Machine-learning estimates, not calculations

With surrogate DFT-HSE06, we obtain for a bismuth-on-silicon substitution neighboring an oxygen-on-carbon substitution in 4H-SiC an association energy for Bi_{Si}^1- + O_{C}^1+ ⇌ (Bi_{Si}–O_{C})^0 (positive means attraction) of 2.29 eV.
With ML-DFT-HSE06, we obtain for a hafnium-on-gallium substitution neighboring a native nitrogen interstitial in GaN an association energy for Hf_{Ga}^1+ + N_{i}^1+ ⇌ (Hf_{Ga}–N_{i})^2+ (positive means attraction) of -0.49 eV.
With ML-DFT-HSE06, we obtain for a lattice vacancy neighboring interstitial carbon in Ge (remark: shallow levels aren't counted) a (0/1−) acceptor level above the valence band of 0.32 eV.
Calculations on a substitutional antimony impurity neighboring interstitial beryllium in Si with estimated DFT-HSE06 yield an association energy for E_F = E_v + E_g/2 (positive means attraction) of 0.37 eV.